Estimated by a model fitted to DFT

zincblende AlAs, S_As-Si_Al by surrogate HSE06 (remark: shallow levels aren't counted) => double donor level (2+/1+) above Ev 1.6 eV
2H-WSe2 (P63/mmc), P on Se's site next to Sb on W's site by ML-HSE06 => pairing energy for (P_Se–Sb_W)^{1-} from P_Se^{0} + Sb_W^{1-} (positive means attraction) 0.06 eV
β-Ga2O3 (C2/m), Se_O-Y_Ga by ML-predicted HSE06 => pairing energy for Fermi level at the host's own trapped hole's level (positive means attraction) 0.16 eV
zincblende GaAs (F-43m), Mn_Ga-O_As by surrogate HSE06 => pairing energy for (Mn_Ga–O_As)^{1-} from Mn_Ga^{1-} + O_As^{0} (positive means attraction) 0.73 eV
anatase TiO2 (I41/amd), Al on Ti's site next to I on O's site by ML-predicted HSE06 => pairing energy for (Al_Ti–I_O)^{0} from Al_Ti^{1-} + I_O^{1+} (positive means attraction) 0.62 eV
α-quartz GeO2, Ni_Ge-C_i by estimated HSE06 => pairing energy for (Ni_Ge–C_i)^{2+} from Ni_Ge^{0} + C_i^{2+} (positive means attraction) 1.23 eV
monoclinic HfO2 (P21/c), Cu_i-F_i by estimated HSE06 (remark: shallow levels aren't counted) => double donor level (2+/1+) above Ev 0.99 eV
sphalerite (ZnS), complex formed by zinc-site boron and a hydrogen interstitial by surrogate HSE06 => pairing energy for neutral defects (positive means attraction) 3.2 eV
zincblende BN, bromine interstitial migration, q = -1 by estimated r2SCAN => migration barrier 2.64 eV
cubic Sc2O3, Cl_O-Be_i by estimated HSE06 => pairing energy for (Cl_O–Be_i)^{1+} from Cl_O^{1+} + Be_i^{0} (positive means attraction) 0.33 eV
diamond-cubic Ge (Fd-3m), Sb on Ge's site next to interstitial Ni by surrogate HSE06 => pairing energy for neutral defects (positive means attraction) -0.07 eV
monoclinic InGaZnO4 (P2/m), As_O-Lu_Ga, an ordered alloy by ML-predicted HSE06 (remark: shallow levels aren't counted) => donor level (1+/0) above Ev 1.95 eV
zircon-type HfSiO4, oxygen-vacancy-assisted migration of oxygen-site phosphorus, q = +1 by ML-r2SCAN => migration barrier 2.54 eV
4H-SiC, Cl_C-O_C by estimated HSE06 (remark: shallow levels aren't counted) => donor level (1+/0) above Ev 2.56 eV
wurtzite AlN, nitrogen-vacancy-assisted migration of nitrogen-site silicon, q = +2 by ML-HSE06 => migration barrier 3.61 eV
sinoite (Si2N2O), S_O-V_Si by ML-HSE06 => pairing energy for (S_O–V_Si)^{0} from S_O^{0} + V_Si^{0} (positive means attraction) 4.85 eV
rutile SnO2 (P42/mnm), Be_i-H_i by ML-estimated HSE06 => pairing energy for neutral defects (positive means attraction) -0.26 eV
theta-Al2O3, Fe_Al-In_Al by ML-predicted HSE06 => pairing energy for (Fe_Al–In_Al)^{1-} from Fe_Al^{1-} + In_Al^{0} (positive means attraction) 0.06 eV
diamond cubic Si (Fd-3m), Ag_Si-C_i by ML-HSE06 => pairing energy for Fermi energy at mid-gap (positive means attraction) 1.44 eV
β-Si3N4 (P63/m), Ge_Si-In_Si by ML-estimated HSE06 => pairing energy for (Ge_Si–In_Si)^{1-} from Ge_Si^{0} + In_Si^{1-} (positive means attraction) -0.09 eV
La2O3 (P-3m1), Sn migration by the interstitial mechanism, hexagonal, charge +2 by ML-predicted r2SCAN => migration barrier 1.25 eV
rocksalt MgO, S_O-N_i by ML-predicted HSE06 (remark: shallow levels aren't counted) => acceptor level (0/1−) above Ev 3.18 eV
low quartz (SiO2), Mg_Si-N_i by estimated HSE06 (remark: shallow levels aren't counted) => triple acceptor level (2−/3−) below Ec 1.9 eV
hexagonal GaN, N_Ga-Se_N by estimated HSE06 => pairing energy for (N_Ga–Se_N)^{1+} from N_Ga^{0} + Se_N^{1+} (positive means attraction) 1.39 eV
monoclinic ordered Hf0.5Zr0.5O2 (Pc), Te_O-N_i, an ordered alloy by estimated HSE06 (remark: shallow levels aren't counted) => transition level (7+/5+) above Ev 0.78 eV
zincblende InP, Sn_In-Na_i by estimated HSE06 => pairing energy for (Sn_In–Na_i)^{0} from Sn_In^{1+} + Na_i^{1+} + 2 e⁻ (positive means attraction) -0.27 eV
zincblende ZnTe, platinum interstitial migration, q = +1 by ML-predicted HSE06 => migration barrier 0.43 eV
zincblende GaP (F-43m), B_Ga-Mn_Ga by estimated HSE06 (remark: shallow levels aren't counted) => acceptor level (0/1−) above Ev 0.6 eV
TiN (Fm-3m), O migration by the vacancy mechanism, rock-salt, on Ti's site, paired with a vacancy of Ti by surrogate r2SCAN => migration barrier 4.23 eV
zincblende ZnSe, zinc-vacancy-assisted migration of zinc-site hafnium, q = -2 by ML-estimated r2SCAN => migration barrier 1.72 eV
bcc W, tungsten-vacancy-assisted migration of tungsten-site iron by ML-r2SCAN => migration barrier 1.9 eV
fluorite-type CoSi2, cobalt-vacancy-assisted migration of cobalt-site carbon by ML-r2SCAN => migration barrier 2.78 eV